Learned estimates of DFT results for real and hypothetical materials (not calculations):

Calculations on RbO(011) [Immm] on top of YGe3(001) [Cmcm] with ML-r2SCAN+rVV10 (remark: this method failed a lab check) yield an ideal work of separation (W_sep) of 0.4 J m⁻².
Calculations on K3Bi(10-11) [P6_3/mmc] on top of SrH2(100) [Pnma] with ML-r2SCAN+rVV10 (remark: this method failed a lab check) yield an ideal work of separation (W_sep) of 0.4 J m⁻².
With ML-r2SCAN+rVV10, we obtain for Al(100) [Fm-3m] on top of La2O2S(0001) [P-3m1] (remark: this method failed a lab check) an ideal work of separation (W_sep) of 1.0 J m⁻².
Calculations on SrNb2O6(010) [P2_1/c] on top of La2Zr2O7(110) [Fd-3m] with ML-r2SCAN+rVV10 (remark: this method failed a lab check) yield an ideal work of separation (W_sep) of 1.2 J m⁻².
With ML-r2SCAN+rVV10, we obtain for PtP2(100) [Pa-3] on top of LaOF(001) [P4/nmm] (remark: this method failed a lab check) an ideal work of separation (W_sep) of 1.0 J m⁻².
With ML-r2SCAN+rVV10, we obtain for MnIr(110) [P4/mmm] on top of Al4Ge3(0001) [R-3m] (remark: this method failed a lab check) an ideal work of separation (W_sep) of 3.5 J m⁻².
With ML-r2SCAN+rVV10, we obtain for KLuS2(0001) [R-3m] on top of TaSi2(10-10) [P6_422] (remark: this method failed a lab check) an ideal work of separation (W_sep) of 0.5 J m⁻².
Calculations on Pt(111) [Fm-3m] on top of InGaZnO4(11-20) [R3m] with ML-r2SCAN+rVV10 (remark: this method failed a lab check) yield an ideal work of separation (W_sep) of 1.6 J m⁻².
With ML-r2SCAN+rVV10, we obtain for P2/c InNbO4(010) on P-31m BaSb2O6(11-20) (remark: this method failed a lab check) an ideal work of separation (W_sep) of 1.4 J m⁻².
With ML-r2SCAN+rVV10, we obtain for NiGe(001) [Pnma] on top of CuGaS2(110) [I-42d] (remark: this method failed a lab check) an ideal work of separation (W_sep) of 1.1 J m⁻².
Calculations on Mo(100) [Im-3m] on top of Hf3Si2(110) [P4/mbm] with ML-r2SCAN+rVV10 (remark: this method failed a lab check) yield an ideal work of separation (W_sep) of 5.1 J m⁻².
Calculations on LaZn5(0001) [P6/mmm] on top of MgGeAs2(001) [I-42d] with ML-r2SCAN+rVV10 (remark: this method failed a lab check) yield an ideal work of separation (W_sep) of 2.0 J m⁻².